Neural-network predictions for known or invented materials (not simulated directly).

We ran ML-r2SCAN+rVV10 with HSE06 band edges on R-3m CdCN2(01-12) on P63/mmc MoTe2(0001) and found that its valence band offset ΔE$_{v}$ (positive if lower in MoTe$_{2}$) is -0.3 eV.

We ran ML-r2SCAN+rVV10 with HSE06 band edges on HgCdTe$_{2}$(100) [zincblende (110)] on top of InP(100), fit 2 and found that its valence band offset ΔE$_{v}$ (positive if lower in InP) is 0.4 eV.

When CsCl(100) on top of PbBrF(001) is calculated with ML-r2SCAN+rVV10 with HSE06 band edges, the valence band offset ΔE$_{v}$ (positive if lower in PbBrF) is 0.2 eV.

When Ba$_{2}$In$_{2}$O$_{5}$(100) on top of Cu$_{2}$ZnSnSe$_{4}$(001) is calculated with ML-r2SCAN+rVV10 with HSE06 band edges, the valence band offset ΔE$_{v}$ (positive if lower in Cu$_{2}$ZnSnSe$_{4}$) is -0.5 eV.

We ran ML-r2SCAN+rVV10 with HSE06 band edges on cubic CdS(110) on top of LaN(100), fit 2 and found that its valence band offset ΔE$_{v}$ (positive if lower in LaN) is -1.1 eV.

We ran ML-r2SCAN+rVV10 with HSE06 band edges on P21/m HfSe3(001) on P21/c Ba2Bi2O5(10-1) and found that its valence band offset ΔE$_{v}$ (positive if lower in Ba$_{2}$Bi$_{2}$O$_{5}$) is -0.3 eV.

When ThO$_{2}$(111) on top of cubic GeTe(100) is calculated with ML-r2SCAN+rVV10 with HSE06 band edges, the valence band offset ΔE$_{v}$ (positive if lower in GeTe) is -3.4 eV.

We ran ML-r2SCAN+rVV10 with HSE06 band edges on CaMg$_{2}$Sb$_{2}$(0001) on top of RuGa$_{2}$(001), fit 2 and found that its valence band offset ΔE$_{v}$ (positive if lower in RuGa$_{2}$) is -0.6 eV.

We ran ML-r2SCAN+rVV10 with HSE06 band edges on BaO(100) on top of tetragonal PbTiO$_{3}$(210) and found that its valence band offset ΔE$_{v}$ (positive if lower in PbTiO$_{3}$) is -0.3 eV.

We ran ML-r2SCAN+rVV10 with HSE06 band edges on P42/mnm MnF2(101) on P21 HfZrO4(10-2) [ferroelectric hafnia (210)] and found that its valence band offset ΔE$_{v}$ (positive if lower in HfZrO$_{4}$) is 0.7 eV.

We ran ML-r2SCAN+rVV10 with HSE06 band edges on Ca$_{3}$AsN(110) on top of KTbS$_{2}$(10$\bar{1}$4) (remark: 4f levels left out) and found that its valence band offset ΔE$_{v}$ (positive if lower in KTbS$_{2}$) is 2.4 eV.

When I4/mmm OsAl2(001) on I4/mmm Ca4As2O(001) is calculated with ML-r2SCAN+rVV10 with HSE06 band edges, the valence band offset ΔE$_{v}$ (positive if lower in Ca$_{4}$As$_{2}$O) is 0.9 eV.

We ran ML-r2SCAN+rVV10 with HSE06 band edges on KF(100) on top of ZnGeN$_{2}$(010) and found that its valence band offset ΔE$_{v}$ (positive if lower in ZnGeN$_{2}$) is -4.0 eV.

When P-3m1 HfS2(0001) on Pbam Ca2SnO4(101) is calculated with ML-r2SCAN+rVV10 with HSE06 band edges, the valence band offset ΔE$_{v}$ (positive if lower in Ca$_{2}$SnO$_{4}$) is 0.0 eV.

When R-3m NaScO2(10-14) on R-3 NaBiO3(0001) is calculated with ML-r2SCAN+rVV10 with HSE06 band edges, the valence band offset ΔE$_{v}$ (positive if lower in NaBiO$_{3}$) is 1.6 eV.

When SrTiO$_{3}$(110) on top of Bi$_{12}$SiO$_{20}$(100) is calculated with ML-r2SCAN+rVV10 with HSE06 band edges, the valence band offset ΔE$_{v}$ (positive if lower in Bi$_{12}$SiO$_{20}$) is -0.3 eV.

We ran ML-r2SCAN+rVV10 with HSE06 band edges on InGaP$_{2}$(100) [zincblende (110)] on top of Ba$_{2}$ZnN$_{2}$(001) and found that its valence band offset ΔE$_{v}$ (positive if lower in Ba$_{2}$ZnN$_{2}$) is -0.9 eV.

We ran ML-r2SCAN+rVV10 with HSE06 band edges on R-3m CsICl2(01-12) on Cmm2 V2MoO8(100) and found that its valence band offset ΔE$_{v}$ (positive if lower in V$_{2}$MoO$_{8}$) is 0.9 eV.

When GeSb$_{2}$Te$_{4}$(0001) on top of Sr$_{4}$P$_{2}$O(101) is calculated with ML-r2SCAN+rVV10 with HSE06 band edges, the valence band offset ΔE$_{v}$ (positive if lower in Sr$_{4}$P$_{2}$O) is 0.2 eV.

We ran ML-r2SCAN+rVV10 with HSE06 band edges on CsF(100) on top of Cu$_{2}$O(110) and found that its valence band offset ΔE$_{v}$ (positive if lower in Cu$_{2}$O) is -3.8 eV.

We ran ML-r2SCAN+rVV10 with HSE06 band edges on PtF$_{4}$(010) on top of MgO(100) and found that its valence band offset ΔE$_{v}$ (positive if lower in MgO) is -0.9 eV.

When MgSc$_{2}$S$_{4}$(110) on top of Ca$_{2}$Ta$_{2}$O$_{7}$(110) is calculated with ML-r2SCAN+rVV10 with HSE06 band edges, the valence band offset ΔE$_{v}$ (positive if lower in Ca$_{2}$Ta$_{2}$O$_{7}$) is 0.3 eV.

When P3221 SiO2(10-10) on Fd-3m CoCr2O4(110) is calculated with ML-r2SCAN+rVV10 with HSE06 band edges, the valence band offset ΔE$_{v}$ (positive if lower in CoCr$_{2}$O$_{4}$) is -2.6 eV.

We ran ML-r2SCAN+rVV10 with HSE06 band edges on Fm-3m GeTe(100) on Pm-3m CsPbCl3(100) and found that its valence band offset ΔE$_{v}$ (positive if lower in CsPbCl$_{3}$) is 0.9 eV.

We ran ML-r2SCAN+rVV10 with HSE06 band edges on rhombohedral Ga$_{2}$O$_{3}$(01$\bar{1}$2) on top of Cu$_{3}$VS$_{4}$(110) and found that its valence band offset ΔE$_{v}$ (positive if lower in Cu$_{3}$VS$_{4}$) is -2.6 eV.

We ran ML-r2SCAN+rVV10 with HSE06 band edges on tetragonal ZrO$_{2}$(001) on top of ZrSiO$_{4}$(100) and found that its valence band offset ΔE$_{v}$ (positive if lower in ZrSiO$_{4}$) is 0.1 eV.

We ran ML-r2SCAN+rVV10 with HSE06 band edges on F-43m AlP(110) on R-3m Sb2Te3(0001) and found that its valence band offset ΔE$_{v}$ (positive if lower in Sb$_{2}$Te$_{3}$) is -0.9 eV.

When MgB$_{9}$N(0001) on top of Ag$_{3}$PS$_{4}$(110) is calculated with ML-r2SCAN+rVV10 with HSE06 band edges, the valence band offset ΔE$_{v}$ (positive if lower in Ag$_{3}$PS$_{4}$) is 0.4 eV.

When Fm-3m MgSe(100) on Pmc21 AlInN2(010) [wurtzite (10-10)] is calculated with ML-r2SCAN+rVV10 with HSE06 band edges, the valence band offset ΔE$_{v}$ (positive if lower in AlInN$_{2}$) is 0.5 eV.

When YOF(0001) on top of Na$_{2}$S(110) is calculated with ML-r2SCAN+rVV10 with HSE06 band edges, the valence band offset ΔE$_{v}$ (positive if lower in Na$_{2}$S) is -1.9 eV.

When hexagonal CdS(10$\bar{1}$0) on top of YNiSb(110), fit 3 is calculated with ML-r2SCAN+rVV10 with HSE06 band edges, the valence band offset ΔE$_{v}$ (positive if lower in YNiSb) is -1.9 eV.

When FeS$_{2}$(100) on top of MgGeO$_{3}$(110) is calculated with ML-r2SCAN+rVV10 with HSE06 band edges, the valence band offset ΔE$_{v}$ (positive if lower in MgGeO$_{3}$) is 2.0 eV.